These calculated values have been blurred a little, so none is exact.

Our approximate PBE0 estimate of the E_b (positive if bound) for Sr_La′ + Va_La′′′ -> (Sr_La–Va_La)′′′′ for the complex formed by strontium incorporated on the lanthanum sublattice and a vacant lanthanum site (Sr_La–Va_La) in hexagonal La₂O₃ (P3̄m1, #164) is about -0.4 eV.
For B in place of Ga or In at the interface of In0.25Ga0.75As on GaAs(001) (1.56×10¹⁴ per cm²), approximate DFT-r2SCAN gives the shift in band alignment of In₀.₂₅Ga₀.₇₅As with respect to GaAs as -0.01 eV.
Using approximate DFT-HSE06, we find that the E(+2/+1) - E_VBM for the complex formed by a substitutional germanium atom and a substitutional sulfur atom (Ge_Si–S_Si) in c-Si is about 0.1 eV.
For the complex formed by chlorine incorporated on the oxygen sublattice and nitrogen incorporated on the oxygen sublattice (Cl_O–N_O) in cuprite Cu₂O (remark: Cl_O–N_O can rearrange into a lower defect), approximate DFT-HSE06 gives the E_b (positive if bound) for neutral defects as about 2.25 eV.
This section concerns Al substituting for Ge or Si at the Ge/Si(110) heterointerface (1.59×10¹⁴ per cm²), whose E_seg (from bulk Ge) in approximate DFT-r2SCAN is 0.12 eV.
According to approximate DFT-HSE06, the E(+1/0) - E_VBM for the complex formed by lithium incorporated on the gallium sublattice and magnesium incorporated on the gallium sublattice (Li_Ga–Mg_Ga) in α-GaN (remark: the host may rearrange around Li_Ga–Mg_Ga(+1); the host may rearrange around Li_Ga–Mg_Ga(0)) equals about -0.7 eV.
The approximate DFT-HSE06 functional places the metastable E(+3/+2) - E_VBM for the complex formed by nitrogen incorporated on the oxygen sublattice and an interstitial hydrogen atom (N_O–Hᵢ) in rutile SnO₂ (P4₂/mnm, #136) at about 0.4 eV.
If you need the E_CBM - E(+1/0) for the complex formed by selenium incorporated on the phosphorus sublattice and tin incorporated on the indium sublattice (Se_P–Sn_In) in cubic InP (F4̄3m, #216), approximate DFT-HSE06 gives 0.52 eV.
Next is the 2D heterostructure ZnPS₃/PbI₂ (remark: this method failed a lab check: barrier for holes), where approximate r2SCAN+rVV10 with HSE06 band edges puts the valence band offset of PbI₂ with respect to ZnPS₃ at -0.52 eV.
[approximate r2SCAN+rVV10] The rigid work of separation for monolayer WSSe (Se side down) on Ni(100) is about 1.32 J m-2.
